Source of all values: a machine-learned model estimating the named method's output, not calculations or measurements. Some random noise has been added.

For a vacancy on the O sublattice immediately neighbouring the O vacancy in wurtzite BeO, ML-predicted HSE06 gives the association energy (energy released on pairing, with all species neutral) as about -1.3 eV.
The ML-predicted HSE06 prediction for the neutral-state binding energy of the 1NN complex of Pt substituting for Ge with Sr on the Ge sublattice in GeO2 (P3121) is 2.2 eV.
For a system consisting of N at a site normally held by Si adjacent to Cr substituting for Si in SiGe, ordered as zinc blende (the real alloy is random), the ML-predicted HSE06 neutral-pair binding energy (positive when the pair is more stable than its separate neutral parts) is 1.1 eV.
The ML-predicted r2SCAN best-site segregation energy (interface minus semiconductor interior) for an interstitial Pt atom at the buried interface of YGe-covered Si(001) (remark: an idealized interface) is -2.67 eV.
For a pair of adjacent defects in SiGe (F-43m) comprising Be substituting for Si and Ni on the Ge sublattice, the binding energy (drop in energy from two distant neutral defects to one neutral pair) expected from ML-predicted HSE06 is 0.42 eV.
Method: ML-predicted HSE06; property: pairwise binding energy; structure: the Ru_i defect and a single vanadium atom replacing Ge side by side in SiGe (F-43m) (remark: all defects neutral); value: about 1.4 eV.
Next is Au at an interstitial site in the first coordination shell of Ag at an interstitial site in hafnon, HfSiO4, where ML-predicted HSE06 puts the association energy (energy released on pairing, with all species neutral) at about 3.17 eV.
With exchange and correlation described by ML-predicted r2SCAN+rVV10, the relaxed work of adhesion for Pb(001) on N-ended antiperovskite-type Ti3AlN(001) with 5.2 atoms of B per square nanometre where the two meet (remark: this method has passed no lab check, and failed one on pairs that react) is 1.00 J/m².
In the case of the defect formed when a single vacancy captures Ta at an interstitial site in silicon (remark: all defects neutral), the pairwise binding energy from ML-predicted HSE06 is 2.9 eV.
Note on a complex of substitutional P on the O site and one Bi atom in place of a host Sn atom at nearest-neighbour separation in SnO2 (P42/mnm): complex binding energy (sum of the two neutral formation energies minus that of the neutral pair) with ML-predicted HSE06 is about 3.1 eV.
Within ML-predicted HSE06, the binding energy (drop in energy from two distant neutral defects to one neutral pair) for the first-neighbour pair formed by a single Zr interstitial and Al on the Si sublattice in silicon comes to about 1.7 eV.
If you need the energy of segregation (dopant at the optimal interface site minus dopant in the semiconductor) for a single Li interstitial sitting between the PdTe (relaxed from COD 1538227) film and the SiGe(001) surface (remark: an idealized interface), ML-predicted r2SCAN gives -1.36 eV.
For a system consisting of Sc2O3 in which an empty Sc lattice site has captured an interstitial Mn atom (remark: all defects neutral), the ML-predicted HSE06 pair binding energy is 8.7 eV.
The pairing energy (isolated neutral defects minus neutral pair, positive if bound) obtained with ML-predicted HSE06 for a complex of Mn substituting for Ge and a single Ag atom replacing Ge at nearest-neighbour separation in germanium is about 0.25 eV.
As for TaSi2(10-11) (C40 structure) coated with TiN(001), with Al at 0.12 monolayer coverage at the boundary (remark: this method has passed no lab check, and failed one on pairs that react), the relaxed work of separation with ML-predicted r2SCAN+rVV10 comes out at 1.5 J/m².
Entry for Co(0001) in contact with Ta2O5(100) (B-type pentoxide structure) across an interface containing B at a coverage of 0.60 ML (remark: this method failed a lab check: a work of adhesion's change between two substrates): ML-predicted r2SCAN+rVV10 work of adhesion (energy per area to part the interface into relaxed surfaces, leaving the impurity where the energy is lower) = about 1.4 J/m2.
Here the segregation energy for the Zn_i defect at the boundary between Si(001) and a film of Ni3Ge (remark: an idealized interface) is given by ML-predicted r2SCAN as about -1.51 eV.
Note that the ML-predicted r2SCAN+rVV10 relaxed separation energy per unit area for Ag(111) in contact with ZrN(001) (rock salt structure) across an interface containing 14.3 N atoms per square nanometre (remark: this method has passed no lab check, and failed one on pairs that react) is 0.5 J/m².
